Q: What does ML-r2SCANh give for Be15Al4O21 (space group Cm) (remark: without LO-TO splitting)?
A: The top zone-centre optical mode is 1012 cm-1.

Q: What does ML-r2SCAN+rVV10 give for AgRh5S8 (space group F-43m) (remark: without LO-TO splitting)?
A: The top zone-centre optical mode is 398 cm-1.

Q: What does ML-r2SCAN+U give for CoOF (space group Pmn21) (remark: without LO-TO splitting)?
A: The top zone-centre optical mode is 712 cm-1.

Q: What does ML-r2SCAN give for Ga12La4Ni2PaSn3 (space group P1, no. 1) (remark: without LO-TO splitting)?
A: The top zone-centre optical mode is 246 cm-1.